Estimated by a model fitted to DFT

wurtzite GaN (space group P63mc), Li on Ga's site next to interstitial N; estimated HSE06 hybrid DFT (remark: shallow levels aren't counted); charge-state transition level (+1/0) referenced to the VBM: 1.39 eV
wurtzite aluminum nitride, Mn_Al-Mg_Al complex; estimated HSE06 hybrid DFT; pair binding energy (isolated defects minus complex) for Mg_Al⁻¹ + Mn_Al⁻¹ -> (Mg_Al–Mn_Al)⁻²: -0.56 eV
α-quartz germanium oxide, vanadium at an interstitial site neighboring substitutional N on the O site; surrogate HSE06 hybrid DFT (remark: shallow levels aren't counted); charge-state transition level (+1/0) referenced to the VBM: 4.01 eV
monoclinic ZrO2 (space group P21/c), Fe on Zr's site next to Mg on Zr's site; surrogate HSE06 hybrid DFT (remark: shallow levels aren't counted); charge-state transition level (+1/0) referenced to the VBM: 0.75 eV
B1 magnesia, Coᵢ-B_Mg complex; estimated HSE06 hybrid DFT (remark: shallow levels aren't counted); charge-state transition level (+1/0) referenced to the VBM: 4.92 eV
ZrSiO₄ (zirconium orthosilicate) (space group No. 141), Mg_Si-Lu_Zr complex; ML-estimated HSE06 hybrid DFT; pair binding energy (isolated defects minus complex) for Lu_Zr⁰ + Mg_Si⁺¹ -> (Lu_Zr–Mg_Si)⁺¹: 0.76 eV
alpha-quartz SiO2 (space group P3221), Br on O's site next to interstitial K; ML-estimated HSE06 hybrid DFT; pair binding energy (isolated defects minus complex) for neutral defects: 3.78 eV
zinc-blende gallium(III) phosphide, interstitial B (Bᵢ) diffusion, q=0; ML-predicted r2SCAN meta-GGA; migration barrier: 0.93 eV
alpha-aluminium oxide, Kᵢ-V_Al complex; ML-estimated HSE06 hybrid DFT; pair binding energy (isolated defects minus complex) for V_Al⁰ + Kᵢ⁺¹ -> (V_Al–Kᵢ)⁺¹: 1.93 eV
C (space group Fd-3m), interstitial C next to interstitial vanadium (V, which isn't a vacancy); surrogate HSE06 hybrid DFT (remark: shallow levels aren't counted); acceptor ionization energy (0/−1): 4.28 eV
rhombohedral lanthanum aluminum oxide (space group No. 167), Sr_La-Hf_La complex; ML-HSE06 hybrid DFT; pair binding energy (isolated defects minus complex) for Hf_La⁺¹ + Sr_La⁺¹ -> (Hf_La–Sr_La)⁺²: 0.2 eV
zinc-blende indium(III) phosphide, Sn_In-Ba_In complex; estimated HSE06 hybrid DFT (remark: shallow levels aren't counted); charge-state transition level (+1/0) referenced to the VBM: 0.09 eV
o-hafnium dioxide (space group No. 29), Mg_Hf-In_Hf complex; ML-estimated HSE06 hybrid DFT (remark: shallow levels aren't counted); charge-state transition level (+1/0) referenced to the VBM: 0.64 eV
rutile stannic oxide, interstitial Co (Coᵢ) diffusion, q=0; surrogate r2SCAN meta-GGA; migration barrier: 0.34 eV
sinoite (disilicon dinitride oxide), Se_N-F_N complex; ML-predicted HSE06 hybrid DFT; pair binding energy (isolated defects minus complex) for F_N⁰ + Se_N⁺¹ -> (F_N–Se_N)⁺¹: 0.67 eV
diamond-cubic germanium, Sn_Ge-Cd_Ge complex; estimated HSE06 hybrid DFT; pair binding energy (isolated defects minus complex) for Fermi level at the valence band maximum: 0.07 eV